A (10-12)-oriented surface of Au2Ge3 (P6_3/mmc) was studied in ML-r2SCAN+D4, where its E_surf equals 0.68 J/m2.
A (021)-oriented surface of V4Sc3Sr2O16 (Pbcn) was studied in ML-r²SCAN, where its E_surf equals 0.77 J/m2.
Within ML-r2SCAN+rVV10, a (010)-oriented surface of KN3H8 (C222_1) is found to have an E_surf of 0.21 J/m2.
Within ML-r2SCAN+rVV10, a (010)-oriented surface of strontium pyrotantalate (Cmcm) is found to have an E_surf of 0.64 J/m2.
Within ML-r²SCAN, a (01-12)-oriented surface of In2Zr2N (P-3m1) is found to have an E_surf of 1.08 J/m2.
A (310)-oriented surface of Ba5TeS4 (I4/m) was studied in ML-r2SCAN+rVV10, where its E_surf equals 0.44 J/m2.
A (11-1)-oriented surface of Nd16O25 (P1) was studied in ML-r²SCAN, where its E_surf equals 0.93 J/m2.
Within ML-r2SCAN+rVV10, a (001)-oriented surface of PtBe4BO3N (P4/nmm) is found to have an E_surf of 1.02 J/m2.
A (01-11)-oriented surface of SnFe5La3O14 (P321) was studied in ML-r²SCAN, where its E_surf equals 1.09 J/m2.
A (110)-oriented surface of Au8Bi2Sn5 (C2/m) was studied in ML-r2SCAN+rVV10, where its E_surf equals 0.73 J/m2.
Within ML-r2SCAN+U+rVV10, the (001) surface of Li4MnCr3O8 (C2/m) is found to have an E_surf of 1.38 J/m2.
Within ML-r2SCAN+rVV10, the (112) surface of Pb2GeI2 (P21/m) is found to have an E_surf of 0.29 J/m2.
Within ML-r2SCAN+D4, a (0001)-oriented surface of Ni12Nd2Ra4As9 (P-3m1) is found to have an E_surf of 0.60 J/m2.
A (11-1)-oriented surface of AlSrAgSb2 (P2/m) was studied in ML-r²SCAN, where its E_surf equals 0.41 J/m2.
Within ML-r²SCAN, a (010)-oriented surface of ZrNiBaS3 (Cmcm) is found to have an E_surf of 0.61 J/m2.
Within ML-PBEsol, a (110)-oriented surface of Co4TiSi2 (P4_2/mnm) is found to have an E_surf of 2.59 J/m2.